* BaSe3 (P-421m), As on Se's site: ML-DD-RSH-CAM (remark: further charges may be stable) (−1/0) charge transition level above the VBM 1.10 eV
* Si3N4 (Fd-3m), Al on Si's site: ML-DFT-HSE06 (remark: further charges may be stable) (−1/0) charge transition level above the VBM 0.24 eV